Note: every value here is a machine-learned estimate of the named method's result; none was calculated or measured. Some random noise has been added.

If ML-HSE06 is used for the nearest-neighbour configuration of a single Al interstitial and the In-on-Zn substitution in zinc-blende ZnSe, the resulting pairing energy (isolated neutral defects minus neutral pair, positive if bound) is 1.0 eV.
ML-HSE06 pair stabilization energy (energy saved by combining two neutral defects into a neutral complex) for one N atom in an interstitial position and Zn at a site normally held by W in adjacent positions in the bulk 2H-WSe2 lattice: 0.9 eV.
The binding energy (drop in energy from two distant neutral defects to one neutral pair) for the nearest-neighbour configuration of the O vacancy and Bi occupying one O site in InGaZnO4 (P2/m), according to ML-HSE06, is about 1.70 eV.
Turning to a defect pair in polar orthorhombic HfO2 with Li on the Hf sublattice next to the Si-on-O substitution (remark: all defects neutral), the ML-HSE06 defect-defect binding energy amounts to about 6.4 eV.
Question: For a single Pt interstitial as a nearest neighbour of the Na_i defect in bulk 2H-MoS2, what is the pair binding energy (energy of the isolated neutral defects minus that of the neutral pair) in ML-HSE06? Answer: 0.8 eV.
We report the ML-HSE06 binding energy (neutral pair relative to its separate neutral parts, positive if bound) for anatase TiO2 containing the Cl_O substitutional defect and a single Cu interstitial as nearest neighbours as -0.2 eV.
Estimated neutral complex binding energy for Ru on the W sublattice as a nearest neighbour of one Fe atom adsorbed on the sheet in monolayer WSe2 (ML-HSE06): 2.5 eV.
Density functional theory with ML-HSE06 puts the defect-pair binding energy for the first-neighbour pair formed by Nb substituting for In and Se at a site normally held by P in InP (F-43m) (remark: all defects neutral) at about 0.5 eV.
For the first-neighbour pair formed by a single Ag interstitial and Sc at an interstitial site in monoclinic HfO2, the ML-HSE06 neutral-pair binding energy is about -0.40 eV.
